Estimates for ideal, clean interfaces

Within ML-r²SCAN+rVV10, Cmcm Gd3NbO7(010) on Pnma Ba3GeO(010) is found to have a work of separation of 1.32 J/m².
Cmcm ZrTe5(021) on Ia-3 AgSbF6(110) was studied in ML-r²SCAN+rVV10 (remark: this method failed a lab check: work of separation), where its work of separation equals 0.32 J/m².
Within ML-r²SCAN+rVV10, Ir4Si5(001) on PdSi(011) is found to have a work of separation of 3.23 J/m².
AlP(110) on ZnSe(100) was studied in ML-r²SCAN+rVV10, where its work of separation equals 1.06 J/m².